Crystal  Symmetry  Theory  Result
BiAgP2S6  P2_1, #4  ML-r2SCAN+rVV10  shear modulus G 15.6 GPa
film of R-3c AlF3(01-12) on Pm-3m BaSnO3(100)  -  ML-r2SCAN+rVV10 with HSE06 band edges  VBM of the film relative to the substrate -4.65 eV